crystal; symmetry; case; method; remark; result
ZnTe0.9375S0.0625/Mg0.875Cd0.125Se on a (001) InP substrate; -; -; ML-HSE06+SOC; this method failed a lab check; valence-band edge of ZnS0.0625Te0.9375 above that of Cd0.125Mg0.875Se 1.7 eV
amorphous Si95Y5 oxide; -; -; ML-r2SCAN+rVV10; a learned potential made the glass; ΔE_form -3.0 eV atom⁻¹
Sr2GeO3; P1, triclinic; carriers: holes; ML-HSE06 with spin-orbit coupling where it matters, averaged at 300 K, over all directions; -; ⟨mh*⟩ (HSE06) 1.1 m0
amorphous Zr61La39 oxide; -; -; ML-r²SCAN; a learned potential made the glass; static relative permittivity 25
Lu2Be2Pd3Pb; I4mm, tetragonal; -; ML-r²SCAN; -; ωp 4.2 eV
amorphous silicon germanium boron oxynitride (Ge/(Si+Ge+B) = 0.12, B/(Si+Ge+B) = 0.07, N/(N+O) = 0.05); -; -; ML-r2SCAN+rVV10; a learned potential made the glass; modulus of elasticity in tension 67 GPa
Ca4P9; R3c; -; ML-r²SCAN; -; formation energy per atom -0.8 eV atom⁻¹
Ti3Rh2Au3; P-62m, hexagonal; -; ML-r²SCAN; -; estimated energy band gap 0.0 eV